Estimates, from a fitted model

# ML-estimated thermal conductivity [W/m·K]; ML-estimated mean atomic volume [Å³]; ML-estimated formation energy [eV/atom]; ML-estimated Debye temperature θ_D [kelvin]
Y$_{10}$CoIn$_{3}$ (P6$_{3}$/mmc) | 1.0, 28.2, -0.41, 258
Zr$_{5}$NiSb$_{3}$ | 10, 20.7, -0.8, 316
CeTa$_{0.25}$Nb$_{0.75}$S$_{4}$ (C2/c) | 1.1, 22.2, -1.6, 287
LiDySe$_{2}$ | 2.2, 23.3, -1.9, 246
Li$_{3}$Bi$_{2}$I$_{6}$Cl$_{3}$ (P-3m1) | 0.37, 32.2, -1.0, 143
BaLu$_{2}$SiSe$_{6}$ | 0.76, 26.2, -1.7, 206
TiFe$_{3}$PdO$_{6}$ | 3.0, 10.97, -1.9, 435
Sb5AgS8 | 0.9, 23.9, -0.27, 199
BeAl$_{1.98}$Cr$_{0.02}$O$_{4}$ | 29, 8.17, -3.4, 1045
Ge$_{3}$Pd$_{2}$Se$_{8}$S | 3.3, 24.6, -0.35, 176
ordered RbSb$_{0.5}$P$_{0.5}$ | 0.8, 36.6, -0.47, 148
Gd$_{0.35}$Li$_{0.35}$Sr$_{0.288}$Ba$_{0.012}$ZrO$_{3}$ | 1.9, 12.90, -3.6, 519
Mg2As0.9Sb0.1N3 | 13, 12.08, -0.70, 643
BaMg2As2 | 4.9, 26.9, -1.1, 318
Ga2Cd | 51, 20.0, 0.00, 207
Ho3NbTe7 (Fm-3m) | 1.4, 28.4, -1.2, 193
As$_{2}$Re$_{3}$O$_{11}$ | 6.2, 12.62, -1.6, 356
BaBi2Cl8 (C2/m) | 0.42, 28.4, -1.5, 163
BaIn4Se7 | 0.56, 28.7, -0.9, 185
KCoBi | 2.4, 30.1, -0.13, 150
KMnRh | 15, 25.9, -0.03, 186
Zn$_{4}$GeP$_{4}$ | 3.9, 18.81, -0.33, 390
AuCoNb (F-43m) | 21, 15.04, -0.15, 314
Mo$_{3}$S$_{4}$F | 4.2, 16.91, -1.0, 319
La2BeS4 | 1.6, 21.8, -2.1, 306
CoTi$_{2}$Se$_{5}$ (Cmcm) | 1.7, 19.63, -1.0, 261
Zr$_{6}$CoBi$_{0.5}$Sb$_{1.5}$ | 12, 21.3, -0.63, 310
CuCr$_{1.05}$Sn$_{0.95}$S$_{4}$ | 1.3, 18.73, -0.66, 308
Sb$_{5}$Te$_{4}$ | 1.0, 31.6, -0.11, 175
GdTm6CuAsO10 | 2.1, 14.18, -3.5, 370
NbFeSnMo | 12, 16.00, -0.12, 342
CeFe₄Ag₁₂ | 16, 17.09, 0.09, 221